CaY3Zn4 (space group Pm)
functional: ML-r²SCAN
figure of merit ρ$_{0λ}$: 21 ×10⁻¹⁶ Ω m²

Sr$_{5}$YS$_{6}$ (space group No. 12)
functional: ML-r2SCAN+rVV10
DOS at the Fermi level (SOC included): 0.20 per eV per atom

ScZr5Cu6 (space group Immm)
functional: ML-r²SCAN
average interband ε₂ between 800 and 2500 nm: 40

CdSeTe (Te content 68.75%)/MgSeTe (Te content 75%) interface (substrate: ZnTe(001))
functional: ML-HSE06 + SOC
estimated band gap of CdSe$_{0.3125}$Te$_{0.6875}$: 1.1 eV